bilayer GaSnTe was studied in ML-r2SCAN+rVV10 (remark: this method failed a lab check), where its interlayer separation energy equals 0.24 J/m^2.

Bi2MoFeS6 (R3) was studied in ML-r2SCAN+U and HSE06, where its ε_inf equals 14.